Estimated by a model fitted to DFT

Compound  Functional  Remark  W_sep [J/m^2]
Bi(0001) on GeO2(100) (rutile structure)  estimated r²SCAN+rVV10  this method failed a lab check: a work of adhesion's change between two substrates  0.34
Pm-3m LiTl(111) on Fm-3m Pd(100)  estimated r²SCAN+rVV10  -  2.96
Cmcm YSi (010) grown on Pm-3m ThRh₃ (111)  estimated r²SCAN+rVV10  -  2.77
P63/m Ti3Se4(10-10) on Pmc21 AlGaN2(100) [wurtzite (11-20)]  estimated r²SCAN+rVV10  this method failed a lab check: work of separation  1.24
I-42d CuGaS₂ (101) grown on I-42d AgGaS₂ (110)  estimated r²SCAN+rVV10  -  0.55
Cmce Bi₂TeO₆ (010) grown on Fd-3m MgIn₂S₄ (100)  estimated r²SCAN+rVV10  -  1.17
Im-3m Ta(110) on P42/mnm IrO2(100)  estimated r²SCAN+rVV10  -  5.55
I41md NbAs(001) on Pnma NaMgF3(101)  estimated r²SCAN+rVV10  this method failed a lab check: work of separation  0.97
R-3m PdCoO2(01-12) on Im-3m Cr(100)  estimated r²SCAN+rVV10  -  3.41
Im-3m Ta (110) grown on R-3 NiTiO₃ (0001)  estimated r²SCAN+rVV10  this method failed a lab check: work of separation  2.53
Fd-3m ZnGa2O4(100) on Pm-3m RbMnF3(100)  estimated r²SCAN+rVV10  -  1.48
TaN-terminated Ta₂N (10−11) with a Sb (0001) overlayer  estimated r²SCAN+rVV10  this method has passed no lab check, and failed one on pairs that react  1.48